These calculated values have been blurred a little, so none is exact

Calculations on Se on P's site next to a vacancy of In in ZB InP with approximate HSE06 (remark: Se_P–v_In can rearrange into a lower defect) yield a 0/-1 level below the conduction band minimum of 0.29 eV. Calculations on N substituting for O in quartz-type GeO2 with approximate HSE06 yield a +1/0 transition level relative to the CBM (downward) of 4.09 eV. With approximate HSE06, we obtain for W on Mo's site next to a vacancy of Mo in bulk 2H-MoS2 a depth of the -1/-2 level below the CBM of 1.05 eV. With approximate HSE06, we obtain for Ga on In's site next to a vacancy of In in cubic In2O3 a transition level below conduction band (-1/-3) of 0.07 eV. With approximate HSE06, we obtain for the Se_As substitutional defect with As substituting for Ga as its nearest neighbour in zinc-blende GaAs (remark: at or just beyond a band edge in HSE06) an energy of the +1/-1 transition below the conduction band bottom of 0.64 eV. Calculations on a nearest-neighbor pair of interstitial H and interstitial C in 4H-SiC with approximate HSE06 yield a charge transition level (0/-1) below the conduction band minimum of 0.05 eV. With approximate HSE06, we obtain for Ca on Ga's site next to a vacancy of Ga in beta-Ga2O3 (remark: Ca_Ga–v_Ga(0) can rearrange into a lower defect; Ca_Ga–v_Ga can rearrange into a lower defect) a transition level below conduction band (0/-1) of 2.46 eV. Calculations on Hf on Y's site in cubic Y2O3 with approximate HSE06 yield a depth of the 0/-1 level below the CBM of 0.33 eV. With approximate HSE06, we obtain for the nearest-neighbour pair of Lu substituting for Hf and Ta occupying one Hf site in monoclinic HfO2 a ε(0/-1) measured down from the conduction band edge of 1.05 eV. Calculations on a V_N vacancy paired with a vacancy on the silicon site in β-Si3N4 with approximate HSE06 yield a +2/+1 level below the conduction band minimum of 5.3 eV. Calculations on a nearest-neighbor pair of F on the O site and C replacing an O atom in α-Al2O3 in R-3c with approximate HSE06 (remark: C_O–F_O(+4) may not be converged) yield a transition level below conduction band (+4/+3) of 5.64 eV.